Estimates, from a fitted model

# ML-estimated thermal conductivity κ [W/(m K)]; ML-estimated formation enthalpy [eV/atom]; ML-estimated average volume per atom [Å³]; ML-estimated temperature of fusion [kelvin]; ML-estimated highest zone-center phonon frequency [cm⁻¹]
Ca2.88Sc2Fe0.09Co0.0282Cu0.0018Si3O12 is 5.2, -3.51, 11.5, 2040, 970
Cd0.7Mg0.3Se is 2.9, -0.94, 27, 1408, 280
Cs2Li3NdS4 is 1.0, -1.73, 25, 1393, 400
BaMg(SO3)2 is 2.0, -2.33, 14.3, 1125, 1100
Ba3SiCl2 is 0.80, -1.70, 36, 1343, 230
Ag2Bi3S3I5 is 0.31, -0.37, 31, 804, 260
Ga20.53Mo4S0.47 is 5.8, -0.16, 17.8, 947, 330
Ca0.98Mg0.02CO3 is 2.3, -2.52, 11.7, 1350, 1500
CaCr0.9Al0.1F5 is 2.4, -3.54, 14.1, 1469, 650
Sm2SiSO4 is 2.2, -3.36, 14.6, 1981, 900
GaHgPS is 2.4, -0.45, 22, 1137, 400
ordered Li1.8Cs0.2S is 3.1, -1.50, 17.9, 1333, 450
EuOs3Se7 is 2.5, -0.63, 21, 1464, 280
Hf1.6V0.4P is 10, -1.13, 16.7, 2483, 400
RbMn0.97Co0.03P is 4.0, -0.59, 25, 1227, 340
Ag3GeSb7 (P21/m, no. 11) is 4.0, 0.01, 26, 725, 190
Ti0.99Ni0.01O2 is 7.5, -3.25, 10.6, 2071, 820
Ga2FeTe4 is 2.5, -0.38, 29, 1063, 240
Na2ScSi2O6F is 2.4, -3.21, 12.4, 1537, 1100
NaCrSiPbO6 is 1.7, -2.19, 13.4, 1177, 1100
HfRhSb (F-43m) is 10, -1.03, 20, 2033, 200
Cr4Er2O15 is 2.7, -2.25, 14.7, 1078, 1000
SrLiP is 3.5, -1.11, 22, 1585, 390
MgZn2Sb2 is 2.0, -0.27, 24, 1052, 210
Zn0.9Fe0.1S is 4.8, -0.97, 19.7, 1615, 340
NbIrSb is 7.0, -0.44, 19.2, 1869, 210
TmTlIn is 19, -0.44, 25, 1241, 150
Tc3Se4Cl is 1.3, -0.58, 22, 1093, 370
Cs4Fe3Cl10 is 0.70, -1.76, 29, 819, 300
RbCrSiGeO6 is 2.9, -2.48, 13.0, 1682, 1000
chromium diarsenide is 6.4, -0.22, 16.1, 1324, 320
Tm0.3Ba0.7Se3 is 0.55, -1.29, 28, 1143, 260